Within ML-r2SCAN+rVV10, amorphous Al83Sc17 oxynitride with 50% N (remark: a learned potential made the glass) is found to have a formation energy per atom (E$_{form}$) of -2.3 eV/atom.